# Learned estimates of DFT results for known or invented materials

crystal  symmetry  case  theory  remark  result
a-SiO₂–TiO₂ (55 mol% SiO₂, 45 mol% TiO₂)  -  -  an ML model of a learned potential  -  density 2.84 g/cc
orthorhombic Sr₂PO₃N  Pnma, #62  interstitial hydrogen atom (Hᵢ), in the growth that favours it most  ML-r²SCAN with HSE06 band edges  further charges may be stable  defect formation enthalpy with the Fermi energy at midgap 1.48 eV
trigonal Zr₆Ba₂C₃O₆  P-31m, #162  -  ML-DFT (r2SCAN)  -  incompressibility 156 GPa
tetragonal In₂Pt₉V  P4/mmm, #123  (113) surface  ML-DFT-PBEsol  -  vacuum work function 5.12 eV
1L-MoSe₂ in contact with CoSi₂(110)  -  -  ML-r²SCAN+rVV10  -  work of separation without relaxation 0.66 J/m²
rhombohedral YLa₃Ba₃Se₈  R-3m, #166  -  ML-r²SCAN+rVV10  -  predicted electronic band gap 0.00 eV
Zn10GaCu6Ag3  I-4m2  (100) surface  ML-DFT (r2SCAN)  -  vacuum work function 4.46 eV
a-Ge₄₅P₁₅Se₄₀ (at.%)  -  -  ML-r²SCAN+D3  a learned potential made the glass  formation energy per atom (ΔE_f) -0.05 eV/atom